CuPtTeO6 [Pmmn] / ML-DFT (r2SCAN) / ion-clamped dielectric constant: 6.2
ScSbO4 [Cc] / ML-DFT (r2SCAN) / κL (avg., isotopically pure, 300 K, r2SCAN-BTE): 16 W/(m K)
Sn on CdS(000-1) / ML-DFT (r2SCAN) / γ_int: 0.3 J/m^2
Zr(0001)/ZrO₂(−111) (baddeleyite type) interface / ML-r2SCAN+rVV10 with HSE06 band edges / electron barrier height: 1.0 eV
RhTe in contact with Si(111), with segregated Pd / ML-r2SCAN with HSE06 band edges (remark: this method failed a lab check) / electron barrier height: 0.5 eV
In0.0625Al0.5Ga0.4375N/In0.375Ga0.625N on Al0.5625Ga0.4375N(10−10) / ML-HSE06 + SOC (remark: this method failed a lab check) / CBO (In₀.₃₇₅Ga₀.₆₂₅N − In₀.₀₆₂₅Al₀.₅Ga₀.₄₃₇₅N): -1.2 eV
WSi on amorphous SiO2 / ML-DFT (r2SCAN) (remark: a learned potential made the glass) / unrelaxed work of separation: 0.5 J/m^2
BeN₆Re₃ [No. 36] / ML-DFT (r2SCAN) / bulk modulus K: 202 GPa
amorphous Sr59Si27Ti14 oxide / an ML model of a learned potential / ρ: 4.0 g/cc
MnAg7GeSe8 [P-43m] / ML-DFT (r2SCAN) / ΔEf: -0.2 eV/atom
As₂CsGeZn(010) slab [No. 2], from the bulk band edges / ML-r2SCAN+rVV10 / ionisation energy: 2.8 eV
PdRhTe₄TiZr₂(1-10) slab [No. 1] / ML-r2SCAN+rVV10 / workfunction: 4.4 eV
TaNb2Sc [Immm], (112) surface / ML-RPBE / DFT (RPBE) adsorption energy for N*: -2.5 eV
Fm-3m ZrN(100) on P42/mnm CoF2(100) / ML-r2SCAN+rVV10 (remark: this method failed a lab check) / work of separation: 1.6 J/m^2
Ni₃B in contact with 4H-SiC(000-1) / ML-r2SCAN with HSE06 band edges (remark: this method failed a lab check) / electron barrier height: 1.2 eV
double-layer LuBr₃ / ML-r2SCAN+rVV10 (remark: this method failed a lab check) / work of separation: 0.18 J/m^2
Au₄K₃Te₄ [No. 191] / ML-DFT (r2SCAN) (remark: without LO-TO splitting) / top zone-centre optical mode: 182 cm⁻¹
LaSc₀.₇₅Y₀.₂₅O₃/Ba₀.₅Pb₀.₅ZrO₃ heterojunction (substrate: PbHf₀.₂₅Ti₀.₇₅O₃(001)) / an ML model of a dielectric-dependent hybrid + SOC (remark: this method failed a lab check) / VBO (LaSc₀.₇₅Y₀.₂₅O₃ − Ba₀.₅Pb₀.₅ZrO₃): -0.6 eV
C₁₆H₁₀N₄ [No. 2], P atom occupying a C lattice site / ML-r2SCAN with HSE06 band edges (remark: further charges may be stable) / charge-state transition level (+/0) referenced to the VBM: 1.2 eV
V(100) (Im-3m)/Sr₂TiO₄(001) (I4/mmm) / ML-r2SCAN+rVV10 (remark: this method failed a lab check) / work of separation: 1.6 J/m^2
C₄Ga₃Nb₈Rh [No. 166] / ML-DFT-PBEsol / room-temperature resistivity: 59 μΩ·cm
La4ZnAu2 [R-3m] / ML-DFT (r2SCAN) / ΔEf: -0.5 eV/atom
ZnSe/InAlAs (25% In) heterojunction (substrate: ZnSe(001)) / ML-HSE06 + SOC (remark: this method failed a lab check) / VBO (ZnSe − In₀.₂₅Al₀.₇₅As): -0.7 eV
F₃O₉P₃Y₂(10-11) slab [No. 176], from the bulk band edges / ML-DFT (r2SCAN) / ionisation energy: 8.2 eV